Compound & Symmetry & Case & Method & Remark & E$_{vac}$ − E$_{VBM}$ [eV] \\
\hline
BaBi$_{3}$O$_{4}$SeBr & C2/m, monoclinic & (100) face & ML-r²SCAN & - & 5.4 \\
TiSnF$_{6}$ & C2/m, monoclinic & (112) face & ML-r²SCAN & - & 7.7 \\
CdBeBr$_{4}$ & P2$_{1}$, monoclinic & (10$\bar{1}$) face & ML-r2SCAN+rVV10 & - & 7.3 \\
CsRbMnF6 & R3c & (11-20) surface & ML-r2SCAN+U & - & 8.3 \\
Ca$_{4}$SiSe$_{2}$ & Cmcm, orthorhombic & (041) face & ML-r²SCAN & - & 2.8 \\
FeAlO$_{3}$ & I222, orthorhombic & (110) face & ML-r²SCAN & - & 5.8 \\
Zn$_{7}$Pd(O$_{2}$)$_{8}$ & R$\bar{3}$, rhombohedral & (01$\bar{1}$5) face & ML-r²SCAN & - & 5.9 \\
Na$_{3}$HgF$_{7}$ & P1, triclinic & (010) face & ML-r²SCAN & - & 7.7 \\
Cu2ZnSiTeSe3 & Cm & (21-1) surface & ML-r²SCAN & - & 5.2 \\
K4MnNb2Te8 & P-1 & (001) surface & ML-r2SCAN+rVV10 & - & 4.4 \\
LaPuCl$_{6}$ & P$\bar{6}$, hexagonal & (0001) face & ML-r2SCAN+rVV10 & - & 5.9 \\
PtSO$_{4}$ (platinum(II) sulfate) & P4$_{2}$/m, tetragonal & (100) face & ML-r²SCAN & - & 7.0 \\
orthorhombic antiperovskite Ca$_{3}$SiO & Pnma, orthorhombic & (001) face & ML-r²SCAN & - & 1.9 \\
MoAgAsS & P6$_{3}$mc, hexagonal & (0001) face & ML-r²SCAN & - & 4.2 \\
ordered CaW$_{0.5}$Mo$_{0.5}$O$_{4}$ & I$\bar{4}$, tetragonal & (100) face & ML-r²SCAN & - & 7.6 \\
RbAsO$_{2}$ (rubidium metaarsenite) & Pbcm, orthorhombic & (010) face & ML-r²SCAN & - & 5.0 \\
La$_{3}$In$_{3}$I$_{2}$O$_{10}$ & I4/mmm, tetragonal & (111) face & ML-r²SCAN & - & 5.0 \\
LiBiSiO$_{4}$ & C222$_{1}$, orthorhombic & (111) face & ML-r²SCAN & - & 5.9 \\
CaCdCl4 & P2/m & (001) surface & ML-r2SCAN+rVV10 & - & 8.3 \\
NaCdAlS$_{3}$ & Cc, monoclinic & (021) face & ML-r2SCAN+rVV10 & - & 5.9 \\
MnCu$_{2}$ThS$_{4}$ & C2/m, monoclinic & (001) face & ML-r²SCAN & - & 5.0 \\
YSc$_{2}$Ge$_{6}$SeCl$_{12}$ & P$\bar{1}$, triclinic & (11$\bar{1}$) face & ML-r²SCAN & - & 5.4 \\
(HI)(I$_{2}$) & P$\bar{1}$, triclinic & (01$\bar{1}$) face & ML-r2SCAN+rVV10 & - & 6.1 \\
FeSbO$_{4}$ (iron antimonate) & I4$_{1}$md, tetragonal & (100) face & ML-r²SCAN & - & 7.3 \\
ScNO$_{4}$ & I4$_{1}$/amd, tetragonal & (110) face & ML-r²SCAN & - & 8.0 \\
CaAl$_{2}$GeO$_{6}$ & P$\bar{1}$, triclinic & (021) face & ML-r²SCAN & - & 6.9 \\
Dy$_{2}$Mo$_{3}$Se$_{12}$ & Pbcn, orthorhombic & (210) face & ML-r²SCAN & 4f levels left out & 5.6 \\
Al2GeSb2SiO12 & Cmm2 & (150) surface & ML-r2SCAN+rVV10 & - & 7.7 \\
BBi$_{3}$O$_{6}$ & P2/c, monoclinic & (111) face & ML-r²SCAN & - & 5.3 \\
Rh$_{4}$SiO$_{8}$ & F$\bar{4}$3m, cubic & (100) face & ML-r²SCAN & - & 5.1 \\
Ti$_{11}$SnO$_{24}$ & P$\bar{3}$1m, trigonal & (10$\bar{1}$2) face & ML-r²SCAN & - & 7.5 \\
CaPbTe$_{2}$ & R$\bar{3}$m, rhombohedral & (10$\bar{1}$4) face & ML-r²SCAN & - & 4.8 \\